Estimated by a model fitted to DFT

ML-predicted r2SCAN+rVV10 predicts that lutetium(10-10) covered by nickel monoboride (010) has a work of separation of 3.75 J/m². ML-predicted r2SCAN+rVV10 predicts that Nb3Te(111) covered by osmium(0001) has a work of separation of 4.69 J/m².